Values estimated by a neural network for possibly hypothetical materials (not simulated directly).

## Mg13Ga3Hg2Au12 (#82), (100) facet
ML-r²SCAN results
surface formation energy: 0.80 J/m^2

## Ca2CoAgN (P4/mmm), (103) surface
ML-PBEsol results
surface formation energy: 1.16 J/m^2

## Y16Zn5Ni3PdPt (#119), (001) facet
ML-r²SCAN results
surface formation energy: 1.11 J/m^2

## silicon(II) bromide (SiBr2) (#166), (0001) facet
ML-r²SCAN+D4 results
surface formation energy: 0.08 J/m^2